Estimated by a model fitted to DFT

compound & symmetry & system & method & remark & result \\
\hline
Ge & - & Sr_Ge–Pt_Ge center & ML-estimated HSE06 & - & E_b ((Pt_Ge-Sr_Ge)^0 from Pt_Ge^0 + Sr_Ge^0, positive means attraction) 1.34 eV \\
anatase TiO2 & I41/amd, tetragonal & Ga_Ti–Ag_Ti center & estimated HSE06 & shallow levels aren't counted & (1−/2−) charge transition level above the VBM 1.28 eV \\